ML-r²SCAN+rVV10 gives Sr(001) on B-ended MoB2(0001) (rhombohedral MoB2 structure) (remark: this method failed a lab check) a W_sep of 2.62 J/m².
ML-DD-RSH-CAM predicts that a P vacancy (V(P)) in Cd2SnGeP4 [I-4] (remark: further charges may be stable) has a (0/-) charge transition level above the VBM of 0.87 eV.
ML-HSE06+SOC predicts that In0.5Ga0.5As/Al0.125Ga0.875As on GaAs(110) (remark: this method failed a lab check) has a valence band offset (In0.5Ga0.5As relative to Al0.125Ga0.875As) of 0.30 eV.
ML-DFT-r2SCAN gives CaP4Rh3 [Immm] a plasma frequency of 2.95 eV.